ML estimates for possibly hypothetical materials

Calculations on a-SiO2/a-HfO2 (oxide layer: 75% Th + 25% In) with ML-r2SCAN meta-GGA (remark: a learned potential made the glass; this method failed a lab check; the HfO2 is largely crystalline) yield a ΔVth of -0.303 V.
Calculations on the Cr(110)/W2B(101) interface with ML-r²SCAN+rVV10 (remark: this method failed a lab check) yield a separation work of 4.82 J m⁻².
With ML-r2SCAN meta-GGA, we obtain for the BAs(110)/Ru2Si interface an areal energy density of the interface of 1.27 J m⁻².
Calculations on IrSn on InGaP2(110) with ML-r²SCAN with HSE06 band edges (remark: this method failed a lab check) yield an electron barrier height of 0.93 eV.
Calculations on BiK2O9SbZr2 (P-31c) with ML-r2SCAN meta-GGA (remark: without LO-TO splitting) yield a highest-frequency Γ mode without LO–TO splitting of 709 cm-1.
Calculations on the (331) surface of ScFe4Ga (F-43m) with ML-r2SCAN meta-GGA yield a work function of 3.81 eV.
Calculations on LuO6Sc3 (Ia-3) with ML-r²SCANh yield an optical dielectric constant of 3.97.
Calculations on the (20-1) surface of Mg5Te3O2 (Cm) (from the bulk band edges) with ML-r2SCAN meta-GGA yield a VBM depth below vacuum of 5.45 eV.
With ML-r2SCAN meta-GGA, we obtain for the (102) surface of PbZn31O16S16 (C2) a VBM depth below vacuum of 5.76 eV.
With ML-r2SCAN meta-GGA, we obtain for FeAuSn4 (P21/c) a K0 of 70 GPa.
Calculations on GaAs0.9375P0.0625/MgS on Ge(110) with ML-HSE06 + SOC (remark: this method failed a lab check) yield a conduction band offset ΔEc (positive if lower in GaAs0.9375P0.0625) of 0.52 eV.
Calculations on the (100) surface of Ag2InBTe4 (I-4) with ML-r2SCAN meta-GGA yield a surface formation energy of 0.40 J m⁻².
With ML-HSE06 + SOC, we obtain for In0.9375Al0.0625As0.875Sb0.125/Zn0.8125Mg0.1875Te on GaSb(001) (remark: this method failed a lab check) a conduction band offset ΔEc (positive if lower in In0.9375Al0.0625As0.875Sb0.125) of 1.48 eV.
With ML-HSE06 hybrid DFT, we obtain for a-Al0.56Si0.21Sc0.17Sr0.06Ox (remark: a learned potential made the glass) a predicted E_gap (incl. tail states) of 5.51 eV.
With ML-r2SCAN meta-GGA, we obtain for Sr3HfZn3Ga3Rh3 (P31m) a formation energy of -0.52 eV atom⁻¹.
With ML-HSE06 hybrid DFT, we obtain for an aluminum substitutional on zirconium (Al_Zr) in wadeite (K2O9Si3Zr) (remark: further charges may be stable) an acceptor ionization energy (0/-) of 1.22 eV.